Task: estimate the ML-r²SCAN+rVV10 result for the (010) surface of Ag2GeTeSe2 (space group Imm2) (from the bulk band edges).
Answer: IP 5.09 eV